{"compound": "In0.75Ga0.25As/In0.1875Ga0.8125Sb heterostructure, strained to In0.875Al0.125As (001)", "method": "ML-HSE06 with spin–orbit coupling", "remark": "this method failed a lab check", "hole barrier from the first layer into the second [eV]": -0.71}
{"compound": "In0.6875Ga0.3125As/AlSb on InP(001)", "method": "ML-HSE06 with spin–orbit coupling", "remark": "this method failed a lab check", "hole barrier from the first layer into the second [eV]": -0.41}
{"compound": "In0.625Ga0.375As/Hg0.3125Zn0.5Mg0.1875S0.5625Te0.4375 heterostructure, strained to InP (001)", "method": "ML-HSE06 with spin–orbit coupling", "remark": "this method failed a lab check", "hole barrier from the first layer into the second [eV]": 0.41}
{"compound": "CdS/Al0.0625Ga0.9375As heterostructure, strained to GaAs (001)", "method": "ML-HSE06 with spin–orbit coupling", "remark": "this method failed a lab check", "hole barrier from the first layer into the second [eV]": -1.32}
{"compound": "Si0.9375Sn0.0625/Si0.375Ge0.625 heterostructure, strained to In0.125Ga0.875As (110)", "method": "ML-HSE06 with spin–orbit coupling", "remark": "this method failed a lab check", "hole barrier from the first layer into the second [eV]": -0.25}
{"compound": "In0.9375Al0.0625P/GaP heterostructure, strained to GaAs (001)", "method": "ML-HSE06 with spin–orbit coupling", "remark": "this method failed a lab check", "hole barrier from the first layer into the second [eV]": -0.05}
{"compound": "CdS0.875Se0.125/AlAs on InP(001)", "method": "ML-HSE06 with spin–orbit coupling", "remark": "this method failed a lab check", "hole barrier from the first layer into the second [eV]": -1.00}
{"compound": "Zn0.25Cd0.75Se/Hg0.3125Mg0.6875Se heterostructure, strained to GaSb (110)", "method": "ML-HSE06 with spin–orbit coupling", "remark": "this method failed a lab check", "hole barrier from the first layer into the second [eV]": 0.24}
{"compound": "GaAs0.5P0.5/Zn0.0625Cd0.375Mg0.5625S on InP(001)", "method": "ML-HSE06 with spin–orbit coupling", "remark": "this method failed a lab check", "hole barrier from the first layer into the second [eV]": 1.81}
{"compound": "Al0.0625Ga0.9375As/In0.1875Ga0.8125As0.8125P0.1875 on GaAs(001)", "method": "ML-HSE06 with spin–orbit coupling", "remark": "this method failed a lab check", "hole barrier from the first layer into the second [eV]": -0.01}
{"compound": "Cd0.9375Mg0.0625S/GaAs0.625Sb0.375 heterostructure, strained to InP (001)", "method": "ML-HSE06 with spin–orbit coupling", "remark": "this method failed a lab check", "hole barrier from the first layer into the second [eV]": -1.77}
{"compound": "Si0.28125Ge0.71875/Si0.53125Ge0.46875 heterostructure, strained to Ge (001)", "method": "ML-HSE06 with spin–orbit coupling", "remark": "this method failed a lab check", "hole barrier from the first layer into the second [eV]": 0.13}
{"compound": "In0.125Al0.875As/In0.1875Ga0.8125As0.9375P0.0625 on GaAs(001)", "method": "ML-HSE06 with spin–orbit coupling", "remark": "this method failed a lab check", "hole barrier from the first layer into the second [eV]": -0.48}
{"compound": "Cd0.3125Mg0.6875S/AlAs heterostructure, strained to GaAs (001)", "method": "ML-HSE06 with spin–orbit coupling", "remark": "this method failed a lab check", "hole barrier from the first layer into the second [eV]": -1.74}
{"compound": "In0.6875Ga0.3125As0.25P0.75/In0.6875Al0.3125As heterostructure, strained to In0.125Ga0.875Sb (001)", "method": "ML-HSE06 with spin–orbit coupling", "remark": "this method failed a lab check", "hole barrier from the first layer into the second [eV]": 0.03}
{"compound": "Cd0.8125Mg0.1875Te/Hg0.3125Mg0.6875Se0.3125Te0.6875 on CdTe(001)", "method": "ML-HSE06 with spin–orbit coupling", "remark": "this method failed a lab check", "hole barrier from the first layer into the second [eV]": 0.17}